These calculated values have been blurred a little, so none is exact.

Approximate HSE06 | a F vacancy neighboring a F vacancy in CaF$_2$ (Fm$\bar{3}$m) | binding energy of the complex (neutral pair from neutral constituents, isolated defects minus complex) | -0.07 eV
With exchange and correlation described by approximate HSE06, the binding energy of the complex (neutral pair from neutral constituents, isolated defects minus complex) for a N-on-B antisite defect neighboring Mg substituting for B in h-BN (P6$_3$/mmc) is 2.4 eV.
For a system consisting of Cl substituting for S neighboring Cl substituting for S in molybdenite (MoS$_2$) (P6$_3$/mmc), the approximate HSE06 binding energy of the complex (neutral pair from neutral constituents, isolated defects minus complex) is 0.6 eV.
As for As on Si's site next to interstitial Si in diamond cubic Si (Fd-3m) (remark: As_Si–Si_i(0) has rearranged away from the named sites), the binding energy of the complex (neutral pair from neutral constituents, isolated defects minus complex) with approximate HSE06 comes out at 0.8 eV.
Question: For an O vacancy neighboring W substituting for Hf in ordered Hf$_{0.5}$Zr$_{0.5}$O$_2$ (Pc, ordered mixed crystal), what is the binding energy of the complex (neutral pair from neutral constituents, isolated defects minus complex) in approximate HSE06? Answer: 0.79 eV.
Note that the approximate HSE06 binding energy of the complex (neutral pair from neutral constituents, isolated defects minus complex) for C on N's site next to Ti on Si's site in β-Si3N4 (P63/m) is -0.56 eV.
The binding energy of the complex (neutral pair from neutral constituents, isolated defects minus complex) for interstitial H neighboring Ga substituting for Mg in MgO, according to approximate HSE06, is about 2.4 eV.
The binding energy of the complex (neutral pair from neutral constituents, isolated defects minus complex) for Ta substituting for Zr neighboring C substituting for O in monoclinic ZrO$_2$ (P2$_1$/c), according to approximate HSE06, is about 2.9 eV.
The approximate HSE06 value of the binding energy of the complex (neutral pair from neutral constituents, isolated defects minus complex) for a Ga vacancy neighboring Si substituting for Ga in GaAs (remark: v_Ga can rearrange into a lower defect) is about 1.57 eV.
Note that the approximate HSE06 binding energy of the complex (neutral pair from neutral constituents, isolated defects minus complex) for Se at a substitutional site neighboring Pt at a substitutional site in Si is about 1.32 eV.
Using approximate HSE06, we find that the binding energy of the complex (neutral pair from neutral constituents, isolated defects minus complex) for Ta substituting for Hf neighboring N substituting for O in monoclinic HfO$_2$ (P2$_1$/c) is 3.7 eV.
Approximate HSE06 predicts the binding energy of the complex (neutral pair from neutral constituents, isolated defects minus complex) for C substituting for N neighboring B substituting for Al in AlN to be about 0.55 eV.
With approximate HSE06, the binding energy of the complex (neutral pair from neutral constituents, isolated defects minus complex) for Y substituting for Ti neighboring Al substituting for Ti in anatase (TiO$_2$) is 0.5 eV.
For interstitial H neighboring O substituting for P in InP (remark: O_P–H_i(0) has rearranged away from the named sites), the binding energy of the complex (neutral pair from neutral constituents, isolated defects minus complex) expected from approximate HSE06 is 1.65 eV.
As for Hf substituting for La neighboring F substituting for O in hexagonal La$_2$O$_3$ (P$\bar{3}$m1) (remark: a level of F_O(0) may be missing; a level of Hf_La(0) may be missing), the binding energy of the complex (neutral pair from neutral constituents, isolated defects minus complex) with approximate HSE06 comes out at about 0.55 eV.
